Machine-learning estimates, not calculations

Calculations on Hf migration by the interstitial mechanism in SiC (F-43m) (3C, charge +2) with ML-predicted DFT-r2SCAN yield a migration barrier of 1.95 eV. Calculations on a palladium–boron defect pair (PdSi–BSi) in c-Si with surrogate DFT-HSE06 yield a binding energy E_b (B_Si[−] + Pd_Si[+] → (B_Si-Pd_Si)[0], energy released on pairing) of 0.45 eV. Calculations on V_Al-mediated Cd_Al diffusion in Al2O3 (No. 12) (θ-phase, q = -4) with surrogate DFT-r2SCAN yield a migration barrier of 2.39 eV. Calculations on Sr on Si's site next to interstitial F in alpha-quartz SiO2 (P3221) with surrogate DFT-HSE06 (remark: shallow levels aren't counted) yield a (0/+) level relative to the valence band maximum of 1.72 eV.